Surrogate-model predictions

According to ML-HSE06, a complex of barium at a gallium site and an yttrium atom occupying a gallium site in monoclinic Ga2O3 has a binding energy (positive if they attract) (Ba_Ga(0) + Y_Ga(0) → Ba_Ga–Y_Ga(0)) of 0.2 eV.